Estimates, from a fitted model

ML-estimated energy gap [eV]
Na0.65K0.35Ag2PS4 2.9
Li₄.₅Rb₀.₅NBr₂ 2.7
CoTlLi₂Sb₂S₆ 1.5
PdO₀.₈₅I₀.₁₅ 0.9
Ga₀.₉₇Ba₀.₀₃As 1.3
Pb₀.₀₆Sn₀.₉₄O₂ 3.6
Ba₂GeTe₂S₂ 1.7
In2GePbSe6 1.6
Pb₃MgNb₁.₉₂Mo₀.₀₈O₉ 3.4
C2In2O7 4.6
Ba₃Se₃S₈Cl 2.4
LaHo₀.₂₅Fe₀.₇₅O₃ 2.2
AgGaV₁₂Ge₃S₂₆ 0.46
EuAl2Se4 2.8
Na₇VN₂O₃ 2.3
K₂GeSe₃ 2.3